Surrogate-model predictions

{"compound": "ZB indium phosphide", "system": "lithium substitutional on indium paired with a sodium substitutional on indium", "method": "surrogate HSE06", "binding energy (positive if they attract) (Li_In(-1) + Na_In(0) → Li_In–Na_In(-1)) [eV]": 0.83}
{"compound": "cubic diamond (carbon)", "system": "potassium substitutional paired with a phosphorus substitutional", "method": "ML-predicted HSE06", "binding energy (positive if they attract) (between neutral defects) [eV]": 5.32}
{"compound": "h-boron nitride", "space_group": "P63/mmc", "system": "selenium substitutional on nitrogen paired with interstitial nitrogen", "method": "ML-estimated HSE06", "binding energy (positive if they attract) (between neutral defects) [eV]": 4.48}
{"compound": "m-zirconia", "system": "strontium substitutional on zirconium paired with interstitial chlorine", "method": "ML-estimated HSE06", "binding energy (positive if they attract) (Fermi level at mid-gap) [eV]": 0.84}